Estimates from a network trained on simulations for possibly hypothetical materials.

[ML-HSE06 hybrid DFT] SrCaScClO3 (P21, monoclinic), substitutional lithium on the strontium site (Li_Sr) (remark: further charges may be stable): transition level above valence band (0/-1) = 0.70 eV